# Learned estimates of DFT results for real and hypothetical materials (not first-principles results)

| compound | space group | system | method | remark | result |
|---|---|---|---|---|---|
| solid solution of gallium in ruthenium at a temperature of 400 K | - | - | ML-r2SCAN | - | Gibbs energy of GB segregation -0.5 eV |
| Mg5Sn2 | P4_2/mnm | - | ML-HSE06 | - | predicted electronic band gap 0.0 eV |
| LaNbO4 | P21/c | O vacancy | ML-DD-RSH-CAM | further charges may be stable | trap level Et − Ev (+/0) 5.0 eV |
| Zn0.25Cd0.75S0.5Te0.5/In0.1875Al0.8125As0.6875Sb0.3125 heterostructure, (001) orientation, at the in-plane lattice constant of AlSb | - | - | ML-HSE06 with spin–orbit coupling | this method failed a lab check | valence band discontinuity ΔEv (positive if higher in Zn0.25Cd0.75S0.5Te0.5) -0.6 eV |
| AgZnGaTe3 | Cm | Pd(Ag), growth conditions giving the lowest defect formation energy | ML-r2SCAN+rVV10 with HSE06 band edges | further charges may be stable | formation energy ΔEf with the Fermi level at the center of the bandgap 1.0 eV |
| Al0.4As0.24Se0.36 glass | - | - | ML-r2SCAN with HSE06's shift | a learned potential made the glass; this method failed a lab check | predicted Tauc gap 2.2 eV |
| SrW2O6 | C2/m | - | ML-HSE06 | - | optical dielectric constant 4.3 |
| Re(0001)/SiO2(110) (rutile type) interface | - | - | ML-r2SCAN+rVV10 | this method failed a lab check | reversible work per unit area to separate the interface into two free surfaces 1.3 J/m2 |